ML estimates for known or invented materials (not simulated directly)

Task: estimate the ML-r²SCANh result for BaTbAgTe₃ (Cmcm).
Answer: formation energy -1.57 eV per atom

Q: What does an ML model of a learned potential give for melt-quenched amorphous Ge–As–Te–Se (29 at.% Ge, 19 at.% As, 12 at.% Te and 40 at.% Se)?
A: The density is 4.53 g/cm³.

Task: estimate the ML-HSE06 + spin-orbit coupling result for a Zn₀.₅₆₂₅Mg₀.₄₃₇₅S₀.₃₇₅Te₀.₆₂₅/In₀.₅₆₂₅Al₀.₄₃₇₅As₀.₅₆₂₅Sb₀.₄₃₇₅ heterostructure on a (001) GaSb substrate (remark: this method failed a lab check).
Answer: hole barrier from the first layer into the second -0.71 eV

Task: estimate the ML-r²SCAN result for a dilute Sn solute in Ir (Fm-3m).
Answer: heat of solution from its element 0.57 eV

Q: What does ML-r²SCAN with hybrid band edges give for amorphous Zn0.9Ta0.1O0.7N0.3 on 4H-SiC (remark: a learned potential made the glass; this method failed a lab check)?
A: The electron barrier is -1.56 eV.

Task: estimate the ML-HSE06 + spin-orbit coupling result for an InGaAs (56.25% In)/In₀.₂₅Al₀.₃₇₅Ga₀.₃₇₅As heterostructure on a (001) InP substrate (remark: this method failed a lab check).
Answer: hole barrier from the first layer into the second 0.12 eV

Q: What does ML-r²SCAN+rVV10 give for monolayer MoSSe (S side down) on a titanium nitride (100) electrode?
A: The unrelaxed work of separation is 0.82 J/m².

Q: What does ML-r²SCAN with HSE06 band edges give for interstitial H in Rb2PdF6 (Fm-3m) (remark: further charges may be stable)?
A: The transition level above valence band (0/-1) is 3.92 eV.

Q: What does ML-r²SCAN give for Ca₂Zn₂Sn₃ (Cmcm)?
A: The bulk modulus is 50.5 GPa.

Task: estimate the ML-r²SCAN result for the (001) surface of SrMgCdTe3 (Cmcm).
Answer: ionization energy 5.39 eV

Task: estimate the ML-PBEsol result for MgTi16Al7Fe7Ni (Fmm2).
Answer: phonon-limited resistivity at 300 K 121 μΩ cm

Task: estimate the ML-r²SCAN result for V₇Zn (R-3m).
Answer: formation energy 0.00 eV per atom

Q: What does ML-r²SCAN give for NbVO₅ (P2₁/c)?
A: The hole mass is 3.7 m_e.

Task: estimate the ML-r²SCAN+rVV10 result for BiCrSe3 (P21/m).
Answer: shear modulus 19.2 GPa

Task: estimate the ML-r²SCAN+rVV10 result for a molybdenum (110) coating on lead tungstate (101) (scheelite structure) (remark: this method failed a lab check).
Answer: work of separation 1.06 J/m²

Task: estimate the ML model of a learned potential result for amorphous Si82Y18 oxynitride with 12% N.
Answer: density 2.85 g/cm³

Q: What does ML-r²SCAN+U give for a (11-2)-oriented surface of ZnNi(SO₄)₂ (C2/m)?
A: The ionization energy is 8.02 eV.

Q: What does ML-r²SCAN give for a (110)-oriented surface of Ti₄GaN₂ (Cmcm)?
A: The surface energy is 2.26 J/m².

Task: estimate the ML-r²SCAN+rVV10 with HSE06 band edges result for P42/mnm TaO2(100) on R-3 CaPdF6(01-12) (remark: this method failed a lab check).
Answer: electron barrier 1.07 eV

Task: estimate the ML-r²SCAN+rVV10 result for melt-quenched amorphous HfZrSiYOx (Hf:Zr:Si:Y = 36:34:24:6) (remark: a learned potential made the glass).
Answer: Young's modulus 119 GPa

Q: What does ML-r²SCAN give for N₃Ti on a silica substrate (remark: a learned potential made the glass; this method failed a lab check)?
A: The effective work function is 3.93 eV.

Q: What does an ML model of a dielectric-dependent hybrid + spin-orbit coupling give for a β-(In₀.₁₂₅Ga₀.₈₇₅)₂O₃/β-Al₀.₅In₀.₅GaO₃ heterostructure on a (010) β-Al₀.₇₅In₀.₅Ga₀.₇₅O₃ substrate (remark: this method failed a lab check)?
A: The electron barrier from the first layer into the second is 0.16 eV.

Q: What does ML-r²SCAN+rVV10 with HSE06 band edges give for monolayer zirconium triselenide on a gold (111) electrode (remark: this method failed a lab check)?
A: The electron barrier is 0.34 eV.

Q: What does ML-r²SCAN give for a (11-21)-oriented surface of PaCoGe (P-62m)?
A: The adsorption energy of S by r2SCAN is -2.91 eV.